Estimates for ideal, clean interfaces

At the ML-estimated r2SCAN+rVV10 level, TiSi2 (111) [Fddd] on top of tetragonal HfH2 (101) shows an ideal work of separation of 2.26 J/m².
According to ML-estimated r2SCAN+rVV10, cubic Cu3Au (100) on top of cubic Ti3InN (100) has an ideal work of separation of 3.12 J/m².